Read every value below as a machine-learned estimate of what the stated method would give, not as a calculation or measurement. Some random noise has been added.

For reference, the ML-predicted HSE06 neutral-pair binding energy (positive when the pair is more stable than its separate neutral parts) for one N atom in place of a host O atom and one Pt atom in an interstitial position on neighbouring sites in ZrO2 (P21/c) is 4.1 eV.
For reference, the ML-predicted HSE06 pair binding energy (neutral charge states, negative if unbound) for the Mo_i defect in the first coordination shell of the O_i defect in cubic BN is about 4.3 eV.
ML-predicted HSE06 puts the defect-pair binding energy (all species neutral, positive for attraction) for one Au atom in an interstitial position directly beside a single Y atom replacing B in cubic BN at 0.85 eV.
Going by ML-predicted HSE06, the defect binding energy (pair and separate parts all uncharged, positive means bound) for the Ni_N substitutional defect directly beside Cu occupying one N site in Si2N2O (Cmc21) should be about 0.7 eV.
ML-predicted HSE06 puts the binding energy for Sb on the O sublattice directly beside one Pd atom in place of a host Y atom in Y2O3 (remark: all defects neutral) at 3.46 eV.
The pairing energy (isolated neutral defects minus neutral pair, positive if bound) that ML-predicted HSE06 assigns to the Au_i defect captured by a single O vacancy in HfSiO4 (I41/amd) is about 6.8 eV.
Within the ML-predicted HSE06 approximation, the neutral binding energy (referenced to the two isolated neutral defects, positive if pairing is favoured) for one Cr atom in place of a host La atom next to Sc at an interstitial site in La2O3 (P-3m1) takes the value about 2.73 eV.
Property: pair binding energy (neutral charge states, negative if unbound); system: a complex of Au at an interstitial site and one Li atom in an interstitial position at nearest-neighbour separation in bixbyite In2O3; ML-predicted HSE06 value: 0.9 eV.
The ML-predicted HSE06 value of the neutral-pair binding energy (positive when the pair is more stable than its separate neutral parts) for Ba at a site normally held by Sn adjacent to the In-on-Sn substitution in litharge-type SnO is about 0.28 eV.
Q: What is the ML-predicted HSE06 defect-pair binding energy (all species neutral, positive for attraction) for SiO2 (P3221) containing a single Si vacancy and the Fe_i defect as nearest neighbours? A: about 10.6 eV.
For an extra Au atom between lattice sites adjacent to C occupying one Ga site in GaAs, the association energy (energy released on pairing, with all species neutral) at the ML-predicted HSE06 level of theory is 1.6 eV.
